# A fitted model's guesses for known or invented materials

PbSn(AsO₄)₂ (C2/m, No. 12) by ML-HSE06 => predicted VBM–CBM gap 4.38 eV
CeCo₂As₂ (P3̄m1, No. 164) by ML-HSE06 => predicted VBM–CBM gap 0.00 eV
SrScInGeO6 (P-1) by ML-HSE06 => predicted VBM–CBM gap 4.72 eV
Na₂Ag₃Br₅ (C2/m, No. 12) by ML-HSE06 => predicted VBM–CBM gap 2.81 eV